Properties predicted by machine learning.

We ran ML-r2SCAN on TaPd6Zn5 (Cmmm, #65) and found that its color coordinate L* is 79.9.